At the ML-r²SCAN+rVV10 with HSE06 band edges level, a film of Ca(100) on AlF3(11-20) (remark: this method failed a lab check) shows a Schottky barrier Φn of 1.88 eV. According to ML-r²SCAN+rVV10 with HSE06 band edges, a film of Pt2Si(101) on AlGa3N4(010) [wurtzite (11-20)] (remark: this method failed a lab check) has a Schottky barrier Φn of 1.80 eV. According to ML-r²SCAN+rVV10 with HSE06 band edges, a film of Cu(111) on GdTaO4(010) (remark: this method failed a lab check; 4f levels left out) has a Schottky barrier Φn of 1.09 eV. At the ML-r²SCAN+rVV10 with HSE06 band edges level, a film of monoclinic MoTe2(001) on RuS2(100) (remark: this method failed a lab check) shows a Schottky barrier Φn of 0.46 eV. According to ML-r²SCAN+rVV10 with HSE06 band edges, a film of LaRu2(111) on Mg4Nb2O9(0001) (remark: this method failed a lab check) has a Schottky barrier Φn of 0.67 eV. At the ML-r²SCAN+rVV10 with HSE06 band edges level, a film of Al(100) on KF(100) (remark: this method failed a lab check) shows a Schottky barrier Φn of 2.79 eV. According to ML-r²SCAN+rVV10 with HSE06 band edges, Pnma Pt2Ge3(100) on P63mc ZnO(10-10) (remark: this method failed a lab check) has a Schottky barrier Φn of 0.12 eV. According to ML-r²SCAN+rVV10 with HSE06 band edges, a film of Ti2AlN(0001) on AlN(10-10), fit 2 (remark: this method failed a lab check) has a Schottky barrier Φn of 2.43 eV. At the ML-r²SCAN+rVV10 with HSE06 band edges level, Pm-3m TaIr3(100) on Pm-3m CsCl(110) (remark: this method failed a lab check) shows a Schottky barrier Φn of 2.16 eV. According to ML-r²SCAN+rVV10 with HSE06 band edges, a film of CoSi(100) on BaAgP(11-20), fit 2 (remark: this method failed a lab check) has a Schottky barrier Φn of 0.34 eV. At the ML-r²SCAN+rVV10 with HSE06 band edges level, a film of In(101) on monoclinic Al2O3(100) (remark: this method failed a lab check) shows a Schottky barrier Φn of 2.29 eV. At the ML-r²SCAN+rVV10 with HSE06 band edges level, Fm-3m Ag(110) on P3121 GeO2(10-10) (remark: this method failed a lab check) shows a Schottky barrier Φn of 2.13 eV.